{"formula": "monolayer ZrSe2 on Nb(110)", "xc": "ML-r2SCAN+rVV10", "unrelaxed work of separation W_sep [J/m²]": 2.16}